| crystal | symmetry | method | G-modulus [GPa] |
|---|---|---|---|
| barium strontium niobium arsenide (BaSr₃Nb₈As₈) | P1, triclinic | ML-DFT-r2SCAN | 42.1 |
| Sc3NbRh4 | P4/mmm | ML-DFT-r2SCAN | 42.0 |
| Ni-Ru-Mg compound NiRu₃Mg₄ | P4/mmm, tetragonal | ML-DFT-r2SCAN | 61 |
| Zr₄O₇(O₂) | P1, triclinic | ML-DFT-r2SCAN | 80 |
| scandium iridium germanide (ScIr₂Ge₂) | Pmmn, orthorhombic | ML-r²SCAN+rVV10 | 74 |
| Sc2Ni9Sn | Cmmm | ML-DFT-r2SCAN | 77 |
| Pt3ScO6 | Cmmm | ML-DFT-r2SCAN | 71 |
| KRbBa₇ZrSb₂Te₇ | C2/m, monoclinic | ML-r²SCAN+rVV10 | 13.7 |
| Nb-Ni-Ir compound Nb₂Ni₂Ir | Pmmm, orthorhombic | ML-DFT-r2SCAN | 85 |
| sodium lithium beryllium fluoride (Na₃LiBe₂F₈) | P2₁/c, monoclinic | ML-DFT-r2SCAN | 22.5 |
| strontium magnesium gold germanide (SrMgAu₂Ge₂) | P3̄m1, trigonal | ML-DFT-r2SCAN | 33.1 |
| Lu₆SeS₄ | C2/m, monoclinic | ML-DFT-r2SCAN | 46.7 |
| Hf-Sc-Cu-Ag compound Hf₃Sc₂Cu₅Ag₅ | Imma, orthorhombic | ML-DFT-r2SCAN | 44.9 |
| Ti-In-Ga compound Ti₄InGa | C2/m, monoclinic | ML-DFT-r2SCAN | 65 |
| Ba3Mn4Te3Ru2O18 | P21/c | ML-DFT-r2SCAN | 40.3 |
| Ca₉Y₃Ag₄Rh₃S₁₈O₂ | P1̄, triclinic | ML-DFT-r2SCAN | 34.8 |